Output of a DFT surrogate for materials that may not exist (not calculations):

Cs₃K₂CeF₉ (P1̄) | ML-DFT-HSE06 | predicted band gap: 4.62 eV
As (R$\bar{3}$m, #166), single tantalum impurity atom | ML-r²SCAN+rVV10 | heat of solution from its element: 1.16 eV
La$_2$Rh$_2$Ag intermetallic (Immm, #71) | ML-DFT-r2SCAN | plasma frequency: 3.58 eV
CaSnO$_3$(001)/Cu(001) interface | ML-r²SCAN+rVV10 with HSE06 band edges | electron barrier: 0.78 eV
In(101) on SnO2(100) (rutile structure) | ML-r²SCAN+rVV10 with HSE06 band edges | electron barrier: -0.67 eV
amorphous SiO2/HfO2 with an oxide layer of Pb | ML-DFT-r2SCAN (remark: a learned potential made the glass; this method failed a lab check; the HfO2 is largely crystalline) | threshold shift: -0.914 V
scandium indium gallium telluride Sc$_{21}$In$_2$Ga$_4$Te$_6$ (P6$_3$/m, #176), (11$\bar{2}$1) surface | ML-DFT-r2SCAN | work function: 3.52 eV
Mn$_5$OC$_4$ (Immm, #71), (001) surface | ML-DFT-r2SCAN | work function: 4.38 eV